Surrogate-model predictions

With surrogate r2SCAN+rVV10, we obtain for P63/mmc MnTe(0001) on Fm-3m SrS(100) a work of interfacial separation of 0.31 J/m2.
Calculations on the FeRh(100)/YGa<sub>2</sub>(11-20) interface with surrogate r2SCAN+rVV10 yield a work of interfacial separation of 3.18 J/m2.
With surrogate r2SCAN+rVV10, we obtain for the Pd<sub>3</sub>Te<sub>2</sub>(010)/Al(100) interface a work of interfacial separation of 2.59 J/m2.
Calculations on Fm-3m Pb(110) on Pbcn AlTaO4(010) with surrogate r2SCAN+rVV10 (remark: this method failed a lab check: work of separation) yield a work of interfacial separation of 0.47 J/m2.
With surrogate r2SCAN+rVV10, we obtain for the ZrW<sub>2</sub>(100)/Ta<sub>2</sub>Se(001) interface a work of interfacial separation of 1.91 J/m2.
Calculations on the tetragonal ZrO<sub>2</sub>(001)/ilmenite-type CaSnO<sub>3</sub>(0001) interface with surrogate r2SCAN+rVV10 yield a work of interfacial separation of 0.72 J/m2.
Calculations on Pm-3m SrZrO3(110) on Pnma SrHfO3(001) with surrogate r2SCAN+rVV10 yield a work of interfacial separation of 3.24 J/m2.
Calculations on Pm-3n V3Ge(110) on I-42d ZnSnAs2(110) with surrogate r2SCAN+rVV10 (remark: this method failed a lab check: work of separation) yield a work of interfacial separation of 3.59 J/m2.